Values estimated by a neural network (not calculations):

[an ML model of a dielectric-dependent hybrid+SOC] β-In0.5Al1.5O3/β-Ga1.25Al0.75O3 heterojunction, (001) orientation, at the in-plane lattice constant of β-Al1.5In0.5O3 (remark: this method failed a lab check): band offset VBM(β-Al1.5In0.5O3) − VBM(β-Al0.75Ga1.25O3) = -0.2 eV